A fitted model's guesses:

ML-DFT (r2SCAN) predicts that Pt2 Rh1 Zn1 Zr4 (R-3m) has an ωp of 3.92 eV.
ML-DFT (r2SCAN) gives Ni1 Pd5 Pt6 (Immm) an ωp of 5.39 eV.
ML-DFT (r2SCAN) predicts that Y2Au3RhSi4 (P-4m2) has an ωp of 4.34 eV.
ML-r2SCAN+rVV10 gives C1 N2 Y6 (C2/m) an ωp of 2.54 eV.
ML-DFT (r2SCAN) predicts that Sc2MnPSe3 (P3m1) has a r2SCAN plasma frequency of 1.95 eV.
ML-r2SCAN+rVV10 predicts that La6SnSb2Te3 (C2/m) has an ωp of 3.25 eV.
ML-DFT (r2SCAN) predicts that Zr5In2Ga3N5 (Pna21) has an ωp of 3.49 eV.
ML-DFT (r2SCAN) predicts that LiNi2Si4 (R-3m) has an ωp of 5.64 eV.
ML-DFT (r2SCAN) gives Hf3 In9 Mg2 (Cmcm) an ωp of 3.41 eV.
ML-DFT (r2SCAN) predicts that Hf1 In1 Y2 (P4/mmm) has an ωp of 3.12 eV.
ML-DFT (r2SCAN) gives Li1 Rh2 Sn1 Zn13 (P-3m1) an ωp of 4.94 eV.
ML-DFT (r2SCAN) predicts that Ag2 Au3 Cu6 Ge3 In8 (P-3m1) has an ωp of 5.59 eV.